ML estimates for materials that may not exist (not calculations)

ML-r2SCAN run on HfNb₆C₅ (P3m1) finished: electron-phonon resistivity at 300 K = 44.5 μΩ-cm
ML-r2SCAN run on TlPdN (P21/c), neutral N vacancy, N-rich finished: formation energy E_f = 1.06 eV